Task: estimate the ML-r2SCAN+rVV10 result for amorphous Si87Pt8Al5 oxide (remark: a learned potential made the glass).
Answer: Young's modulus 68 GPa

Q: What does ML-r2SCAN with HSE06's shift give for amorphous Hf0.49Ba0.26Si0.25O0.71N0.68 (remark: a learned potential made the glass; this method failed a lab check)?
A: The predicted Tauc gap energy E_T is 3.48 eV.

Task: estimate the ML-r2SCAN+U and HSE06 result for AsFeO4 [P21/c].
Answer: static relative permittivity 10.1

Task: estimate the ML-r²SCAN result for LuCu4In [F-43m].
Answer: predicted energy band gap 0.00 eV

Task: estimate the ML-r²SCAN result for a (3 0 -1) slab of BiRuY3 [P21/m].
Answer: OOH adsorption energy using the regularized-restored SCAN (r²SCAN) functional 1.16 eV

Task: estimate the ML-r²SCAN result for amorphous Al75Y25 oxide (remark: a learned potential made the glass).
Answer: static dielectric constant 11.0

Task: estimate the ML-r²SCAN result for H7Li6Pd2 [Fm-3m].
Answer: heat of formation -0.41 eV per atom

Q: What does ML-HSE give for Rb3Sb2Br9 [P21/c]?
A: The predicted energy band gap is 2.79 eV.

Task: estimate the ML-r2SCAN with HSE06's shift result for amorphous Te53Ge39Sb8 (remark: a learned potential made the glass; this method failed a lab check).
Answer: predicted Tauc gap energy E_T 0.37 eV

Q: What does ML-r²SCAN give for crystalline Mo3Cd on amorphous ZrO2 (remark: a learned potential made the glass)?
A: The W_sep (unrelaxed) is 2.13 J m-2.

Task: estimate the ML model of the study of a defect (r2SCAN, against HSE06's band edges, with one trapped carrier's self-interaction removed) result for V on Cd's site in Cd3BeS4 [I-42m] (remark: further charges may be stable).
Answer: formation energy of the defect with the Fermi level at mid-gap, under growth conditions that favour it 0.68 eV

Task: estimate the ML-r2SCAN+rVV10 result for AgCdCsSe2 [I-4m2].
Answer: predicted energy band gap 1.26 eV

Q: What does ML-r²SCAN give for amorphous Fe70Si18B12 (remark: a learned potential made the glass)?
A: The density (d) is 6.85 g/cm³.

Q: What does ML-HSE give for the (31-42) surface of TiGeO3 [R-3] (from the bulk band edges)?
A: The ionization energy is 5.58 eV.

Q: What does ML-r²SCAN give for Ti2Co2TeO8 [C2/c]?
A: The static relative permittivity is 20.4.

Task: estimate the ML-r2SCAN+rVV10 result for amorphous Y2O3–Al2O3–B2O3–SiO2 (32.7 mol% Y2O3, 26.5 mol% Al2O3, 17.7 mol% B2O3, 23 mol% SiO2) (remark: a learned potential made the glass).
Answer: density (d) 3.76 g/cm³